Wherever a method is named below, the value is a machine-learned estimate of what it would give, not a calculation or measurement. Some random noise has been added.

Note that the surrogate DFT (r2SCAN) minimum segregation energy (interface minus semiconductor interior, at the most favourable site) for one germanium atom in place of a host Si atom sitting between the LaB6 film and the Si(111) surface (remark: an idealized interface) is about -0.1 eV.
Our surrogate DFT (r2SCAN) estimate of the bulk-to-interface segregation energy for a substitutional antimony atom placed at the HfGe-on-SiGe(001) interface (remark: an idealized interface) is -1.0 eV.
Estimated bulk-to-interface segregation energy for tellurium occupying one Si site at the buried interface of Zn-covered Si(111) (remark: an idealized interface) (surrogate DFT (r2SCAN)): -1.86 eV.
For the V2B3/Si(001) heterointerface hosting one zinc atom in place of a host Si atom (remark: an idealized interface), the surrogate DFT (r2SCAN) segregation energy (final minus initial energy as the dopant leaves the semiconductor interior for the best interface site) is -2.3 eV.
Checked the surrogate DFT (r2SCAN) interface segregation energy (referenced to the dopant inside the semiconductor, negative if the best interface site attracts it) for interstitial gold at the plane of contact between Ni3Ge and Si(110) (remark: an idealized interface) and got -2.7 eV.
Within the surrogate DFT (r2SCAN) approximation, the dopant segregation energy (best interface site relative to the semiconductor interior, negative if the interface is preferred) for an extra oxygen atom between lattice sites at the buried interface of PdGe (MnP type)-covered Si(111) (remark: an idealized interface) takes the value -0.1 eV.
In this work, the segregation energy (dopant energy at the best interface site minus that inside the semiconductor) for the Ta_i defect at the Si(001) face beneath a layer of VIr (relaxed from COD 2310206) (remark: an idealized interface) at the surrogate DFT (r2SCAN) level is about -2.7 eV.
In this work, the segregation energy (final minus initial energy as the dopant leaves the semiconductor interior for the best interface site) for the VSi2/SiGe(001) heterointerface hosting the S_i defect (remark: an idealized interface) at the surrogate DFT (r2SCAN) level is about -2.8 eV.
According to surrogate DFT (r2SCAN), the segregation energy (best interface site versus semiconductor bulk, negative values favour pile-up) for an interface between Hf2Pd and Si(001) containing carbon on the Si sublattice (remark: an idealized interface) equals -2.3 eV.
The table lists the surrogate DFT (r2SCAN) segregation energy (energy change on moving the dopant from inside the semiconductor to its most stable interface site) for an interstitial hydrogen atom at an interface site in the Cu/Ge(110) stack (remark: an idealized interface) as -0.8 eV.
Surrogate DFT (r2SCAN) interfacial segregation energy (energy at the preferred interface site, taking the semiconductor interior as zero) for a single carbon atom replacing Ge at an interface site in the Ti2Ga3/Ge(111) stack (remark: an idealized interface): about -1.06 eV.
At the surrogate DFT (r2SCAN) level, the minimum segregation energy (interface minus semiconductor interior, at the most favourable site) for magnesium on the Ge sublattice placed at the Nb5Si3-on-Ge(001) interface (remark: an idealized interface) is -2.15 eV.
